Surrogate-model predictions

Calculations on B2 VTc(111)/413 MAX phase AlTi4N3(0001) with ML-r²SCAN+rVV10 yield a work of separation of 4.69 J/m².